Wherever a method is named below, the value is a machine-learned estimate of what it would give, not a calculation or measurement. Some random noise has been added.

Density functional theory with ML-predicted r²SCAN puts the interfacial dopant segregation energy for the Sn_Si substitutional defect in the interfacial region of Pt₂Si/Si(110) (remark: an idealized interface) at -0.9 eV.
For an extra Fe atom between lattice sites in the interfacial region of SrSi (relaxed from COD 1538529)/Si(110) (remark: an idealized interface), ML-predicted r²SCAN gives the segregation energy (negative when the best interface site is more stable than a site inside the semiconductor) as -1.9 eV.
For the Zr₅Ge₃/Ge(111) interface with an extra C atom between lattice sites (remark: an idealized interface), we find the ML-predicted r²SCAN segregation energy per dopant atom to be -6.4 eV.
In ML-predicted r²SCAN, the segregation energy (negative when the best interface site is more stable than a site inside the semiconductor) associated with P on the Ge sublattice in the interfacial region of NiGe/Ge(111) (remark: an idealized interface) is -1.7 eV.
In the ML-predicted r²SCAN description of N at an interstitial site placed at the VPd₃ (relaxed from COD 2311010)-on-SiGe(001) interface (remark: an idealized interface), the interfacial segregation energy is -1.8 eV.
The ML-predicted r²SCAN value of the minimum segregation energy (interface minus semiconductor interior, at the most favourable site) for Sn at a site normally held by Si at the MoNi₄/Si(111) interface (remark: an idealized interface) is -0.1 eV.
ML-predicted r²SCAN | the B_Ge substitutional defect at the interface of Ge(111) with an overlayer of Zr₂Si (remark: an idealized interface) | interfacial dopant segregation energy | about -0.8 eV
For one C atom in an interstitial position placed at the ZrMo₂-on-Si(110) interface (remark: an idealized interface), we find the ML-predicted r²SCAN dopant segregation energy to be -2.34 eV.
ML-predicted r²SCAN puts the segregation energy for an extra Ta atom between lattice sites in the interfacial region of Co/Si(001) (remark: an idealized interface) at -2.4 eV.
The ML-predicted r²SCAN result for the solute segregation energy (energy with the dopant at its preferred interface site less that with it in the semiconductor) of the Zn interstitial at the interface of La₃Sn₇ on Ge(001) (remark: an idealized interface) is about -1.9 eV.
Note that the ML-predicted r²SCAN minimum segregation energy (interface minus semiconductor interior, at the most favourable site) for a single Al interstitial at the plane of contact between PdSi and Ge(001) (remark: an idealized interface) is about -3.2 eV.
ML-predicted r²SCAN | one Al atom in an interstitial position at the a-ScTaO₄/Si(001) interface (remark: an idealized interface; a learned potential made the glass) | segregation energy (final minus initial energy as the dopant leaves the semiconductor interior for the best interface site) | about -1.88 eV
For a system consisting of the Ni₂Si/SiGe(001) interface with the Pd_i defect (remark: an idealized interface), the ML-predicted r²SCAN solute segregation energy (energy with the dopant at its preferred interface site less that with it in the semiconductor) is -1.7 eV.
At the ML-predicted r²SCAN level, the interfacial segregation energy (energy at the preferred interface site, taking the semiconductor interior as zero) for substitutional Sn on the Si site at the plane of contact between V₃Si and Si(110) (remark: an idealized interface) is -0.04 eV.
Entry for an extra Li atom between lattice sites in the interfacial region of VRh₃/Ge(001) (remark: an idealized interface): ML-predicted r²SCAN dopant segregation energy (best interface site relative to the semiconductor interior, negative if the interface is preferred) = -0.9 eV.
ML-predicted r²SCAN segregation energy for an interstitial Pd atom at the buried interface of V₃Ir (relaxed from COD 1523683)-covered Ge(001) (remark: an idealized interface): -2.26 eV.
According to ML-predicted r²SCAN, the bulk-to-interface segregation energy for Sn on a host lattice site at the interface of Ni₂Ge on Ge(001) (remark: an idealized interface) equals -0.2 eV.
Evaluating the interface segregation energy (referenced to the dopant inside the semiconductor, negative if the best interface site attracts it) for an interface between Ni₂Si and SiGe(110) containing the Sb-on-Si substitution (remark: an idealized interface) with ML-predicted r²SCAN gives -0.4 eV.
